Values estimated by a neural network for materials that may not exist (not simulated directly).

Within ML-r2SCAN, CoTiZn2 in F-43m is found to have a sunlight absorbed by an opaque piece of 44.8 %.

Within ML-r2SCAN, Cu2MoP4W in P-6m2 is found to have a sunlight absorbed by an opaque piece of 51.1 %.

Within ML-r2SCAN, AlReTi2 in Fm-3m is found to have a sunlight absorbed by an opaque piece of 43.9 %.

GeNiPtSn in Pmmm was studied in ML-r2SCAN, where its sunlight absorbed by an opaque piece equals 36.9 %.

As2CaLaRh2 in Imm2 was studied in ML-r2SCAN, where its sunlight absorbed by an opaque piece equals 47.0 %.

Within ML-r2SCAN, CaTi9Zn4Ag6 in R-3 is found to have a sunlight absorbed by an opaque piece of 41.2 %.

Within ML-r2SCAN, IrSb2Ti3Zr3 in P-62m is found to have a sunlight absorbed by an opaque piece of 43.7 %.

YRhAgSn2 in I-4m2 was studied in ML-r2SCAN, where its sunlight absorbed by an opaque piece equals 44.5 %.

Sr3TmNb3In13Rh in C2/m was studied in ML-r2SCAN, where its sunlight absorbed by an opaque piece equals 41.8 %.

Within ML-r2SCAN, AgCu3 in P4/mmm is found to have a sunlight absorbed by an opaque piece of 17.8 %.

As2PPt2S in Imm2 was studied in ML-r2SCAN, where its sunlight absorbed by an opaque piece equals 56.1 %.

In4Mo8N7Zn2 in R-3m was studied in ML-r2SCAN, where its sunlight absorbed by an opaque piece equals 45.4 %.

MnRuSb in F-43m was studied in ML-r2SCAN, where its sunlight absorbed by an opaque piece equals 48.6 %.

AlP4Pt in P2/m was studied in ML-r2SCAN+rVV10, where its sunlight absorbed by an opaque piece equals 58.6 %.

Hf2N2Ti3Zr in Pmm2 was studied in ML-r2SCAN, where its sunlight absorbed by an opaque piece equals 45.1 %.

Within ML-r2SCAN, CuIr5Zn6 in Immm is found to have a sunlight absorbed by an opaque piece of 36.8 %.